Machine-learning estimates for real and hypothetical materials (not calculations)

- Ni (111) on top of TaSi$_2$ (11−21): ML-r2SCAN+rVV10 (remark: this method failed a lab check) work of adhesion (capped at twice the metal surface energy) 4.48 J/m^2
- Al(111) on Mo-ended Mo3Si(110) (A15 structure): ML-r2SCAN+rVV10 (remark: this method failed a lab check) work of adhesion (capped at twice the metal surface energy) 2.03 J/m^2
- Fe (110) on top of Ta-ended tungsten carbide-structured TaN (0001): ML-r2SCAN+rVV10 (remark: this method failed a lab check) work of adhesion (capped at twice the metal surface energy) 5.6 J/m^2
- Ni (001) on top of SrF$_2$ (110): ML-r2SCAN+rVV10 (remark: this method failed a lab check) work of adhesion (capped at twice the metal surface energy) 0.63 J/m^2
- Os(0001) on Ti2N(101) (anti-rutile structure): ML-r2SCAN+rVV10 (remark: this method failed a lab check) work of adhesion (capped at twice the metal surface energy) 3.87 J/m^2
- Cu (001) on top of MgO (110): ML-r2SCAN+rVV10 (remark: this method failed a lab check) work of adhesion (capped at twice the metal surface energy) 1.75 J/m^2
- NiAl (110) on top of LiYF$_4$ (112): ML-r2SCAN+rVV10 (remark: this method failed a lab check) work of adhesion (capped at twice the metal surface energy) 0.459 J/m^2
- La (001) on top of Al-ended Ti$_2$AlC (0001): ML-r2SCAN+rVV10 (remark: this method failed a lab check) work of adhesion (capped at twice the metal surface energy) 1.70 J/m^2
- Ga (010) on top of RuB$_2$ (110): ML-r2SCAN+rVV10 (remark: this method failed a lab check) work of adhesion (capped at twice the metal surface energy) 2.53 J/m^2
- Ni (111) on top of HfC (001): ML-r2SCAN+rVV10 (remark: this method failed a lab check) work of adhesion (capped at twice the metal surface energy) 3.21 J/m^2
- Au (001) on top of YOF (0001): ML-r2SCAN+rVV10 (remark: this method failed a lab check) work of adhesion (capped at twice the metal surface energy) 0.456 J/m^2
- Na (110) on top of Al-ended AlB$_2$ (10−14): ML-r2SCAN+rVV10 (remark: this method failed a lab check) work of adhesion (capped at twice the metal surface energy) 0.54 J/m^2